Estimates for ideal, clean interfaces

{"compound": "LaMg3 (111) grown on MgAg (111)", "method": "ML-predicted r2SCAN+rVV10", "work of separation W_sep [J m-2]": 2.1}
{"compound": "La4O4Se3 (100) grown on MgCN2 (11-20)", "method": "ML-predicted r2SCAN+rVV10", "work of separation W_sep [J m-2]": 0.5}
{"compound": "Pt6Si5 (001) grown on CsF (100)", "method": "ML-predicted r2SCAN+rVV10", "remark": "this method failed a lab check: work of separation", "work of separation W_sep [J m-2]": 0.4}
{"compound": "BaAg5 (0001) grown on V3Sb (111)", "method": "ML-predicted r2SCAN+rVV10", "work of separation W_sep [J m-2]": 2.3}
{"compound": "SiC (100) (F-43m) grown on TaRuSb (100)", "method": "ML-predicted r2SCAN+rVV10", "work of separation W_sep [J m-2]": 4.4}
{"compound": "SnSe2 (0001) grown on InSe (0001) (P-6m2)", "method": "ML-predicted r2SCAN+rVV10", "work of separation W_sep [J m-2]": 0.3}
{"compound": "B6P (10-11) grown on SrS (100)", "method": "ML-predicted r2SCAN+rVV10", "work of separation W_sep [J m-2]": 0.7}
{"compound": "Ti3O (10-10) grown on MoC (11-20)", "method": "ML-predicted r2SCAN+rVV10", "work of separation W_sep [J m-2]": 4.8}
{"compound": "ThRh3 (100) grown on Cu15Si4 (100)", "method": "ML-predicted r2SCAN+rVV10", "work of separation W_sep [J m-2]": 4.4}
{"compound": "P-6m2 MoP(0001) on I4/mmm KrF2(101)", "method": "ML-predicted r2SCAN+rVV10", "remark": "this method failed a lab check: work of separation", "work of separation W_sep [J m-2]": 5.1}
{"compound": "P-3m1 HfTe2(0001) on I4/mmm Gd2BiO2(101)", "method": "ML-predicted r2SCAN+rVV10", "work of separation W_sep [J m-2]": 0.6}
{"compound": "Im-3m K(100) on I4/m Nb5Te4(110)", "method": "ML-predicted r2SCAN+rVV10", "work of separation W_sep [J m-2]": 0.5}
{"compound": "Mo2C (010) grown on TaSi2 (10-11)", "method": "ML-predicted r2SCAN+rVV10", "work of separation W_sep [J m-2]": 4.2}
{"compound": "Sm2O2Se (01-11) grown on In4Se3 (100)", "method": "ML-predicted r2SCAN+rVV10", "work of separation W_sep [J m-2]": 0.7}
{"compound": "Pnma NiGe(101) on Cmcm VB(010)", "method": "ML-predicted r2SCAN+rVV10", "work of separation W_sep [J m-2]": 4.4}
{"compound": "NbGe2 (10-10) grown on Ni3Ge (110)", "method": "ML-predicted r2SCAN+rVV10", "work of separation W_sep [J m-2]": 4.4}